Machine-learning estimates, not calculations

## baddeleyite (ZrO2), complex of lanthanum replacing a zirconium atom and an iron atom at an interstitial site
surrogate HSE06 results
remark: shallow levels aren't counted
transition level below conduction band (+2/+1): 3.36 eV

## alpha-Al2O3 [R-3c], nearest-neighbor pair of substitutional Te on the O sublattice and a F_O substitution
surrogate HSE06 results
remark: shallow levels aren't counted
+2/+1 level below the conduction band minimum: 6.43 eV

## C [Fd-3m], B replacing a C atom next to Bi replacing a C atom
ML-predicted HSE06 results
remark: shallow levels aren't counted
distance of the 0/-1 level below the conduction band: 0.55 eV